Estimates for ideal, clean interfaces

When a CsCl-type NdZn (100)/cubic SrO (100) junction is calculated with estimated r²SCAN+rVV10 (remark: this method failed a lab check: work of separation), the work of separation is 1.61 J m⁻².

We ran estimated r²SCAN+rVV10 on a cubic HfB12 (111)/bcc W (111) junction and found that its work of separation is 5.77 J m⁻².

We ran estimated r²SCAN+rVV10 on a rhombohedral BiFeO3 (11-20)/palmierite-type Ba3V2O8 (01-12) junction and found that its work of separation is 1.34 J m⁻².

We ran estimated r²SCAN+rVV10 on a tetragonal Cu2ZnSnSe4 (100)/cubic MgAl2O4 (100) junction and found that its work of separation is 1.29 J m⁻².

We ran estimated r²SCAN+rVV10 on a bcc Li (110)/cubic BaSe (100) junction (remark: this method failed a lab check: work of separation) and found that its work of separation is 0.49 J m⁻².

We ran estimated r²SCAN+rVV10 on a fcc Rh (110)/rutile IrO2 (101) junction and found that its work of separation is 3.22 J m⁻².

When an orthorhombic NiGe (101)/tetragonal CrO2 (110) junction is calculated with estimated r²SCAN+rVV10, the work of separation is 1.55 J m⁻².

When Cmcm BaZnOS(001) on I4/mmm Dy2O2Te(101) is calculated with estimated r²SCAN+rVV10, the work of separation is 0.81 J m⁻².